Properties predicted by machine learning (not simulated directly).

Q: What does ML-DFT (r2SCAN) give for Ca2Cu2Dy2Si6V5 (space group Cm)?
A: The Drude plasma frequency is 1.54 eV.

Q: What does ML-r²SCAN+rVV10 with HSE06 band edges give for a Pd3S(001)/MgAl2O4(110) stack (remark: this method failed a lab check)?
A: The n-type Schottky barrier height is 3.81 eV.

Q: What does ML-HSE06+SOC give for GaAs0.3125Sb0.6875/ZnSe0.0625Te0.9375 on a (110) GaSb substrate (remark: this method failed a lab check)?
A: The conduction band offset of ZnSe0.0625Te0.9375 with respect to GaAs0.3125Sb0.6875 is 0.93 eV.

Task: estimate the ML-DFT (r2SCAN) result for MnPdFe2 (space group I4/mmm).
Answer: formation enthalpy -0.05 eV atom⁻¹

Q: What does ML-hybrid DFT (HSE06) give for F6SiTl (space group P42/mcm)?
A: The estimated E_g is 3.85 eV.

Task: estimate the ML-DFT (r2SCAN) result for Al3Ba7N2 (space group Cmmm).
Answer: Drude plasma frequency 2.04 eV

Q: What does ML-DFT (r2SCAN) give for Co3NiTi2 (space group R-3m)?
A: The bulk modulus B_0 is 182 GPa.

Task: estimate the ML-r²SCAN+rVV10 result for amorphous 73.4SiO2–14.6Al2O3–12P2O5 (mol%) (remark: a learned potential made the glass).
Answer: density ρ 2.32 g/cc

Task: estimate the ML-DFT (r2SCAN) result for Cl8F4LaLu3 (space group P63).
Answer: static relative permittivity 8.7

Q: What does ML-DFT (r2SCAN) give for the (01-18) surface of Zr6Si3Bi2Rh (space group R3m)?
A: The surface formation energy is 1.35 J m⁻².

Task: estimate the ML-HSE06+SOC result for MgSe0.75Te0.25/Zn0.125Mg0.875Se on GaAs(110) (remark: this method failed a lab check).
Answer: valence band offset of MgSe0.75Te0.25 with respect to Zn0.125Mg0.875Se 0.66 eV

Q: What does ML-DFT (PBEsol) give for the (010) Mn2Pd5Sn surface (space group Pbam)?
A: The surface formation energy is 1.74 J m⁻².